Estimates for ideal, clean interfaces

GaP(100) with a Fe(100) overlayer by ML-r2SCAN+rVV10 (remark: this method failed a lab check: work of separation) -> work of separation 2.92 J/m²
Hf2Te(001) with a PdCu3(100) overlayer by ML-r2SCAN+rVV10 -> work of separation 2.14 J/m²
Bi2MgO6(100) with a Ba2ZrS4(001) overlayer by ML-r2SCAN+rVV10 -> work of separation 1.68 J/m²
TiGa3(001) with an Yb(111) overlayer by ML-r2SCAN+rVV10 -> work of separation 2.21 J/m²
Y2BiO2(001) with a Pd(110) overlayer by ML-r2SCAN+rVV10 -> work of separation 3.7 J/m²
film of Ag(001) on Sn-ended Ti2SnC(0001) by ML-r2SCAN+rVV10 (remark: this method has passed no lab check, and failed one on pairs that react) -> work of separation 1.85 J/m²
ThCu2P2(10-11) with an AlInN2(100) [wurtzite (11-20)] overlayer by ML-r2SCAN+rVV10 -> work of separation 1.68 J/m²
BaHfN2(001) with a Ti5Si4(001) overlayer by ML-r2SCAN+rVV10 (remark: this method failed a lab check: work of separation) -> work of separation 1.42 J/m²
CdZnTe2(100) [zincblende (110)] with a NdAlO3(10-14) overlayer by ML-r2SCAN+rVV10 -> work of separation 0.65 J/m²
ScPtSb(110) with a ZnSe2(110) overlayer by ML-r2SCAN+rVV10 -> work of separation 1.67 J/m²
Ba3TiS5(001) with a Pd7Se2(001) overlayer by ML-r2SCAN+rVV10 (remark: this method failed a lab check: work of separation) -> work of separation 1.24 J/m²
Mg2GeO4(111) with a MoN(11-20) overlayer by ML-r2SCAN+rVV10 (remark: this method failed a lab check: work of separation) -> work of separation 2.75 J/m²
Ag2MoO4(110) with a LiB3O5(100) overlayer by ML-r2SCAN+rVV10 -> work of separation 0.8 J/m²
MoSe2(0001) with a Cr3Si(111) overlayer by ML-r2SCAN+rVV10 (remark: this method failed a lab check: work of separation) -> work of separation 1.39 J/m²
I-43d Y2C3(110) on Pn-3m Ag2O(110) by ML-r2SCAN+rVV10 (remark: this method failed a lab check: work of separation) -> work of separation 4.39 J/m²
PbS(100) with a LaGa2(10-12) overlayer by ML-r2SCAN+rVV10 (remark: this method failed a lab check: work of separation) -> work of separation 1.55 J/m²